Estimates for ideal, clean interfaces

Crystal, Theory, Remark, Separation work [J m-2]
orthorhombic perovskite-structured YAlO3 (010)/Rh (001) interface, ML-r2SCAN+rVV10, this method failed a lab check: a work of adhesion's change between two substrates, 2.4